Machine-learning estimates, not calculations

Crystal, Method, Remark, W_sep [J/m^2]
orthorhombic Pt3Ge2(001)/monoclinic YTaO4(11-1) interface, ML-estimated r²SCAN+rVV10, this method failed a lab check: work of separation, 0.5